amorphous La37Ta33N30 oxide | ML-r2SCAN+rVV10 (remark: a learned potential made the glass) | density 6.36 g/cm³
amorphous SiMgOxNy (Si:Mg = 57:43, O:N = 93:7) | ML-r2SCAN+rVV10 (remark: a learned potential made the glass) | density 2.73 g/cm³